ML estimates for known or invented materials.

We ran ML-HSE06 on the (0001) surface of LiF [P63/mmc] (from the bulk band edges) and found that its ionization energy is 9.6 eV.

We ran ML-r2SCAN on the (011) face of Mg33Be11Cd4P16N16 [P1, No. 1] (from the bulk band edges) and found that its ionization energy is 4.1 eV.

When the (110) face of La2AgPO2 [C2/m, No. 12] (from the bulk band edges) is calculated with ML-r2SCAN, the ionization energy is 3.2 eV.

We ran ML-r²SCAN+rVV10 on the (010) face of C15H21N2P [P-1, No. 2] (from the bulk band edges) and found that its ionization energy is 4.9 eV.

We ran ML-r2SCAN on the (101) surface of KBiF4 [I41/amd] (from the bulk band edges) and found that its ionization energy is 6.9 eV.

When the (112) surface of Ca2PaP3 [C2/m] (from the bulk band edges) is calculated with ML-HSE06, the ionization energy is 4.7 eV.

When the (110) face of RbAlCl4·2H2O [C2/c, No. 15] (from the bulk band edges) is calculated with ML-r²SCAN+U, the ionization energy is 7.5 eV.

When the (10-2) face of C11H9F2N3O2 [P21, No. 4] (from the bulk band edges) is calculated with ML-r²SCAN+rVV10, the ionization energy is 5.8 eV.

When the (10-1) surface of Li4Mn3O7 [C2/c] (from the bulk band edges) is calculated with ML-r2SCAN, the ionization energy is 4.7 eV.

We ran ML-HSE06 on the (101) face of AgZn2GaS4 [I-42m, No. 121] (from the bulk band edges) and found that its ionization energy is 6.5 eV.

We ran ML-HSE06 on the (10-12) face of K3AcU2O9 [P-3m1, No. 164] (from the bulk band edges) and found that its ionization energy is 6.0 eV.

When the (11-1) face of Ca2SO5 [C2, No. 5] (from the bulk band edges) is calculated with ML-HSE06, the ionization energy is 6.4 eV.

We ran ML-r2SCAN on the (10-11) face of LaV3S6 [P63/mcm, No. 193] (from the bulk band edges) and found that its ionization energy is 4.9 eV.

When the (010) face of RbAgH2Br4 [I222, No. 23] (from the bulk band edges) is calculated with ML-r²SCAN+rVV10, the ionization energy is 6.4 eV.

We ran ML-HSE06 on the (001) face of FeAlSb2 [P-4m2, No. 115] (from the bulk band edges) and found that its ionization energy is 5.2 eV.

We ran ML-r²SCAN+rVV10 on the (110) face of Cs2TlSb [P-1, No. 2] (from the bulk band edges) and found that its ionization energy is 2.2 eV.

When the (11-20) face of Sr6ScDy(LaO3)6 [R-3, No. 148] (from the bulk band edges) is calculated with ML-r2SCAN (remark: 4f levels left out), the ionization energy is 3.8 eV.

When the (110) surface of PbLa3W4O14 [C2/m] (from the bulk band edges) is calculated with ML-r²SCAN+U, the ionization energy is 3.7 eV.

We ran ML-HSE06 on the (001) face of K2MgBeSi2PbO9 [I4/mmm, No. 139] (from the bulk band edges) and found that its ionization energy is 5.5 eV.

We ran ML-r2SCAN on the (0001) surface of SrPdWO6 [P312] (from the bulk band edges) and found that its ionization energy is 4.3 eV.

When the (10-14) face of KPrS2 [R-3m, No. 166] (from the bulk band edges) is calculated with ML-r²SCAN+rVV10 (remark: 4f levels left out), the ionization energy is 5.1 eV.

When the (001) face of AgCd2AlS4 [I-42m, No. 121] (from the bulk band edges) is calculated with ML-HSE06, the ionization energy is 6.2 eV.

When the (11-1) face of Ra2MgO3 [C2/c, No. 15] (from the bulk band edges) is calculated with ML-r2SCAN, the ionization energy is 3.5 eV.

When the (010) surface of MnBr2O7 [P21/c] (from the bulk band edges) is calculated with ML-r²SCAN+U, the ionization energy is 8.6 eV.